Machine-learning estimates, not calculations

AuZn (110) grown on SrHg (110)
functional: estimated r2SCAN+rVV10
interface separation energy: 1.92 J m-2

Mo3Ge (110) grown on dicobalt silicide (100)
functional: estimated r2SCAN+rVV10
interface separation energy: 5.2 J m-2